These calculated values have been blurred a little, so none is exact

Compound; Symmetry; System; Method; Remark; Result
bixbyite In2O3; -; migration of the Mo interstitial, charge state +6; approximate HSE06; "r2SCAN's barrier changed by -0.56 eV from the smaller supercell to the larger, so it may not be converged in the cell's size; In r2SCAN another form that isn't compact lies up to 0.7 eV below the one that the barrier counts from; The lowest form's or the saddle's largest moves, in the smaller cell and then in HSE06, add up to over 0.8 Å, so HSE06's value is less sure"; migration barrier for 3D diffusion 2.31 eV
monoclinic HfO2; P21/c; W–Sn complex (W_Hf–Sn_Hf); approximate HSE06; -; (0/2-) charge transition level above the VBM 5.01 eV
bixbyite Y2O3; -; Va_Y-mediated Zr_Y diffusion, charge state -2; approximate HSE06; -; migration barrier for 3D diffusion 3.77 eV
beta-Si3N4; P63/m; interstitial H next to interstitial H; approximate HSE06; -; complex binding energy for n-type limit, E_F = E_c (isolated defects minus complex) -0.28 eV
4H-SiC; -; Sc–Sc complex (Sc_Si–Sc_Si); approximate HSE06; -; complex binding energy for p-type limit, E_F = E_v (isolated defects minus complex) 0.07 eV
GaP; F-43m; Cl migration by the interstitial mechanism, zinc-blende, charge +1; approximate r2SCAN; -; migration barrier for 3D diffusion 1 eV
Si-I; -; Se–S complex (Se_Si–S_Si); approximate HSE06; -; complex binding energy for S_Si^{1+} + Se_Si^{0} → (S_Si–Se_Si)^{1+} (isolated defects minus complex) 2.31 eV
diamond-cubic Ge; Fd-3m; Sb on Ge's site next to Sb on Ge's site; approximate HSE06; -; complex binding energy for Sb_Ge^{1+} + Sb_Ge^{1+} → (Sb_Ge–Sb_Ge)^{2+} (isolated defects minus complex) -0.37 eV